Learned estimates of DFT results for possibly hypothetical materials.

Task: estimate the ML-r²SCAN with HSE06 band edges result for a vacant Sc site in orthorhombic ScAl₃BN₅ (Cmm2) (remark: further charges may be stable).
Answer: (+1/0) level relative to the valence band maximum 1.5 eV

Q: What does ML-hybrid DFT (HSE06) give for the H interstitial in trigonal Mo₂Se₃S (P3m1) (remark: further charges may be stable)?
A: The (+1/0) level relative to the valence band maximum is 1.1 eV.

Task: estimate the ML-hybrid DFT (HSE06) result for interstitial N in Zn3MoN4 (Pmn21) (remark: further charges may be stable).
Answer: (+1/0) level relative to the valence band maximum 1.5 eV

Q: What does ML-hybrid DFT (HSE06) give for a Sn-on-Ge substitution in orthorhombic K₂GeTeO₆ (Imma) (remark: further charges may be stable)?
A: The (+1/0) level relative to the valence band maximum is 0.3 eV.

Q: What does ML-DD-RSH-CAM give for a Ca-on-Al substitution in rhombohedral GaAlF₆ (R-3) (remark: further charges may be stable)?
A: The (+1/0) level relative to the valence band maximum is 2.7 eV.

Q: What does ML-r²SCAN with HSE06 band edges give for a Zr-on-Lu substitution in monoclinic Lu₂SiO₅ (C2/c) (remark: further charges may be stable)?
A: The (+1/0) level relative to the valence band maximum is 5.4 eV.

Q: What does ML-hybrid DFT (HSE06) give for Se on the Na site in tetragonal Na₄SnSe₄ (P-42₁c) (remark: further charges may be stable)?
A: The (+1/0) level relative to the valence band maximum is 1.1 eV.

Task: estimate the ML-DD-RSH-CAM result for O vacancy in LaFeO3 (R-3c) (remark: further charges may be stable).
Answer: (+1/0) level relative to the valence band maximum 3.3 eV

Q: What does ML-hybrid DFT (HSE06) give for an Al-on-Si substitution in orthorhombic SrSiO₃ (Cmce) (remark: further charges may be stable)?
A: The (+1/0) level relative to the valence band maximum is 0.3 eV.

Task: estimate the ML-DD-RSH-CAM result for P on the Cd site in monoclinic Ag₂CdP₈ (P2₁/c) (remark: further charges may be stable).
Answer: (+1/0) level relative to the valence band maximum 0.5 eV

Q: What does ML-DD-RSH-CAM give for Be on O's site in Mg3BeO4 (P-43m) (remark: further charges may be stable)?
A: The (+1/0) level relative to the valence band maximum is 5.9 eV.

Task: estimate the ML-hybrid DFT (HSE06) result for a Cl-on-Se substitution in monoclinic CsGaSe₂ (C2/c) (remark: further charges may be stable).
Answer: (+1/0) level relative to the valence band maximum 2.3 eV

Q: What does ML-hybrid DFT (HSE06) give for a N-on-O substitution in monoclinic C₁₁H₁₆O₂S₅ (P2₁) (remark: further charges may be stable)?
A: The (+1/0) level relative to the valence band maximum is 0.0 eV.

Q: What does ML-r²SCAN+rVV10 with HSE06 band edges give for a Cl-on-Te substitution in monoclinic Ag₂In₂TeSe₃ (C2) (remark: further charges may be stable)?
A: The (+1/0) level relative to the valence band maximum is 0.9 eV.

Task: estimate the ML-hybrid DFT (HSE06) result for Mg on O's site in Li4TaNb3O12 (R3) (remark: further charges may be stable).
Answer: (+1/0) level relative to the valence band maximum 4.5 eV

Q: What does ML-hybrid DFT (HSE06) give for a Cl-on-O substitution in monoclinic C₉H₆O₄Zn (P2₁/c) (remark: further charges may be stable)?
A: The (+1/0) level relative to the valence band maximum is 2.6 eV.

Q: What does ML-hybrid DFT (HSE06) give for an O-on-N substitution in monoclinic Sr₂NbN₃ (C2/c) (remark: further charges may be stable)?
A: The (+1/0) level relative to the valence band maximum is 2.7 eV.

Task: estimate the ML-hybrid DFT (HSE06) result for a F-on-Se substitution in orthorhombic Sr₂GeSe₄ (Ama2) (remark: further charges may be stable).
Answer: (+1/0) level relative to the valence band maximum 1.7 eV

Q: What does ML-hybrid DFT (HSE06) give for a vacant As site in trigonal Na₃TmAs₂ (P-3m1) (remark: further charges may be stable; 4f levels left out)?
A: The (+1/0) level relative to the valence band maximum is 1.1 eV.

Q: What does ML-DD-RSH-CAM give for the H interstitial in hexagonal AcCl₃ (P6₃/m) (remark: further charges may be stable)?
A: The (+1/0) level relative to the valence band maximum is 5.0 eV.

Task: estimate the ML-DD-RSH-CAM result for As on S's site in Pb3Sb8S15 (C2/c) (remark: further charges may be stable).
Answer: (+1/0) level relative to the valence band maximum 0.7 eV

Q: What does ML-hybrid DFT (HSE06) give for a Sm-on-Cd substitution in rhombohedral Cd₄ZnTe₅ (R3m) (remark: further charges may be stable; 4f levels left out)?
A: The (+1/0) level relative to the valence band maximum is 1.6 eV.

Q: What does ML-r²SCAN with HSE06 band edges give for a vacant C site in hexagonal Ga₅C₃N (P6₃mc) (remark: further charges may be stable)?
A: The (+1/0) level relative to the valence band maximum is 0.9 eV.

Task: estimate the ML-DD-RSH-CAM result for Te on the Sn site in orthorhombic ZrSnTe₃ (Pnma) (remark: further charges may be stable).
Answer: (+1/0) level relative to the valence band maximum 0.2 eV